{"compound": "BaCrK3O2F4", "space_group": "Aea2", "method": "ML-DD-r2SCANH with spin-orbit coupling", "offset of the lowest direct gap above the band gap computed with DD-r²SCANH [eV]": 0.129}